README: all listed values are machine-learned estimates of what the stated method would give and should not be cited as calculations or measurements. Some random noise has been added.

Checked the estimated HSE06 pair binding energy (energy of the isolated neutral defects minus that of the neutral pair) for SiGe with one Ni atom in an interstitial position sitting right next to the Se_Ge substitutional defect and got 1.2 eV.
Based on estimated HSE06, the neutral binding energy (referenced to the two isolated neutral defects, positive if pairing is favoured) for one Cu atom in place of a host Ge atom and substitutional Cu on the Si site side by side in SiGe, ordered as zinc blende (the real alloy is random) is estimated at 0.4 eV.
Applied to a defect pair in SiGe with the Ni_Si substitutional defect next to substitutional Zn on the Si site (remark: all defects neutral), estimated HSE06 gives the pairwise binding energy as about 0.50 eV.
The estimated HSE06 prediction for the interstitial detachment energy (cost of moving the added interstitial far from the cluster, all species neutral) of the defect in silicon made by adding the Mo_i defect to the S4V cluster is 0.4 eV.
In estimated HSE06, the association energy (energy released on pairing, with all species neutral) associated with the P-on-Ge substitution with a single Ba atom replacing Ge as its nearest neighbour in germanium is 2.17 eV.
Estimated HSE06 trapping energy (energy released when the neutral cluster binds one more neutral interstitial) for the vacancy-dopant cluster C2V in germanium with N at an interstitial site attached: 3.45 eV.
For Ge (Fd-3m) containing the Nb-on-Ge substitution and a single F interstitial as nearest neighbours, estimated HSE06 gives the pair dissociation energy (energy needed to split the neutral pair into isolated neutral defects) as 2.22 eV.
In the case of substitutional B adjacent to substitutional Fe in germanium, the binding energy (neutral pair relative to its separate neutral parts, positive if bound) from estimated HSE06 is about -0.20 eV.
In the case of the Nb interstitial directly beside substitutional Re on the Ge site in SiGe (F-43m) (remark: all defects neutral), the binding energy from estimated HSE06 is about 1.4 eV.
Going by estimated HSE06, the trapping energy (energy released when the neutral cluster binds one more neutral interstitial) for one Nb atom in an interstitial position added to a cluster of one C substituted next to a vacancy in silicon should be 4.1 eV.
The overall cluster binding energy (all species neutral, positive when more stable than the fully separated parts) that estimated HSE06 assigns to a single In3BV defect in Si is about 5.65 eV.
Estimated HSE06 interstitial-to-cluster binding energy for the complex formed when a single S interstitial joins a vacancy decorated with three C on adjacent substitutional sites in Si (Fd-3m) (remark: all defects neutral): 4.4 eV.
Property: neutral-interstitial binding energy; system: an extra Ru atom between lattice sites held at the Sn4V complex in germanium; estimated HSE06 value: 2.0 eV.
With the estimated HSE06 functional, the total neutral-cluster binding energy for a vacancy whose nearest neighbours include three Mg and one In in silicon works out to about 6.7 eV.
Here the stepwise interstitial binding energy for interstitial Na bound to a cluster of three N substituted next to a vacancy in germanium (remark: all defects neutral) is given by estimated HSE06 as about 3.5 eV.
